Estimates, from a fitted model

# ML-estimated bulk modulus [gigapascals]; ML-estimated atomic volume [Å³]; ML-estimated microhardness [GPa]; ML-estimated polycrystalline shear modulus [GPa]
Al3Sc9Be2TiO22: 170 11.11 11.2 80
CaCrS4: 48 21.3 2.73 20.9
NaInTe0.8Sb1.2: 26 30.6 1.26 11.7
Cr2SiSe4 (Fddd, no. 70): 42 21.6 3.35 25.7
InS3: 30 22.7 2.07 16.0
Ba3Y6Ho4Ga6O27: 130 13.96 8.6 65
PtSe: 100 20.7 2.65 27.2
SrF (strontium monofluoride): 43 22.2 1.79 22.9